Estimated by a model fitted to DFT

compound, method, remark, result
hexagonal TaSi2(0001)/hexagonal MoSe2(0001), surrogate r2SCAN+rVV10, this method failed a lab check: work of separation, separation work 0.7 J/m^2
R-3m MoB2(10-14) on P21/c Ba2Bi2O5(10-1), surrogate r2SCAN+rVV10, this method failed a lab check: work of separation, separation work 1.01 J/m^2
orthorhombic CaSc2O4(001)/tetragonal AgLaOS(001), surrogate r2SCAN+rVV10, -, separation work 1.01 J/m^2
tetragonal TiAl3(001)/tetragonal CaZnF4(001), surrogate r2SCAN+rVV10, this method failed a lab check: work of separation, separation work 1.21 J/m^2
cubic GaP(100)/rhombohedral YI3(0001), surrogate r2SCAN+rVV10, -, separation work 0.24 J/m^2
Pd(111)/Al-terminated Ti3AlC2(0001) interface, surrogate r2SCAN+rVV10, "this method has passed no lab check, and failed one on pairs that react", ideal work of separation (W_sep) 4.67 J/m^2
cubic ZrC(100)/orthorhombic Fe3Al2Si4(021), surrogate r2SCAN+rVV10, -, separation work 2.58 J/m^2
cubic LuRh2(111)/orthorhombic Sr2PdO3(001), surrogate r2SCAN+rVV10, this method failed a lab check: work of separation, separation work 1.75 J/m^2
rhombohedral Zr3O(10-11)/orthorhombic Cr3C2(001), surrogate r2SCAN+rVV10, -, separation work 3.92 J/m^2
cubic Cu3TaSe4(110)/cubic Na2S(110), surrogate r2SCAN+rVV10, -, separation work 0.78 J/m^2
P63/mmc Ti2AlN(0001) on Cmcm Zr3AlN(001), surrogate r2SCAN+rVV10, -, separation work 3.74 J/m^2
tetragonal FePt(001)/cubic SrPd2(110), surrogate r2SCAN+rVV10, -, separation work 3.19 J/m^2
Pm-3m CuAu3(100) on P63/mmc Ru(10-10), surrogate r2SCAN+rVV10, -, separation work 3.89 J/m^2
cubic SiC2N4(110)/cubic BAs(110), surrogate r2SCAN+rVV10, -, separation work 0.73 J/m^2
cubic CoSi2(111)/cubic CuAu3(111), surrogate r2SCAN+rVV10, -, separation work 2.45 J/m^2
Fe(110) on WB(112) (α-MoB structure), surrogate r2SCAN+rVV10, "this method has passed no lab check, and failed one on pairs that react", ideal work of separation (W_sep) 4.59 J/m^2
orthorhombic Cr3C2(100)/hexagonal MoP(0001), surrogate r2SCAN+rVV10, -, separation work 5.35 J/m^2
hexagonal YCo5(10-10)/trigonal CaMg2As2(0001), surrogate r2SCAN+rVV10, this method failed a lab check: work of separation, separation work 2.13 J/m^2
Be(0001)/MoB2(01−12) interface, surrogate r2SCAN+rVV10, "this method has passed no lab check, and failed one on pairs that react", ideal work of separation (W_sep) 3.3 J/m^2
cubic Co(100)/rhombohedral Zr3O(11-23), surrogate r2SCAN+rVV10, -, separation work 4.44 J/m^2
cubic TbMg(111)/W(110) (Im-3m), surrogate r2SCAN+rVV10, -, separation work 3.19 J/m^2
orthorhombic Ru2Si(001)/monoclinic YTaO4(001), surrogate r2SCAN+rVV10, this method failed a lab check: work of separation, separation work 1.15 J/m^2
Fm-3m PtIn2(111) on R-3m KTbS2(0001), surrogate r2SCAN+rVV10, this method failed a lab check: work of separation, separation work 0.37 J/m^2
Fm-3m ZrB12(111) on P63/mmc WB2(0001), surrogate r2SCAN+rVV10, -, separation work 8.35 J/m^2